Machine-learning estimates, not calculations

{"formula": "Co(100) (Fm-3m)/Ca3SnO(110) (Pm-3m) interface", "xc": "estimated r2SCAN+rVV10", "remark": "this method failed a lab check: work of separation", "ideal work of separation (W_sep) [J/m²]": 1.71}
{"formula": "ThRh3(100) (Pm-3m)/CsBr(110) (Pm-3m) interface", "xc": "estimated r2SCAN+rVV10", "remark": "this method failed a lab check: work of separation", "ideal work of separation (W_sep) [J/m²]": 0.78}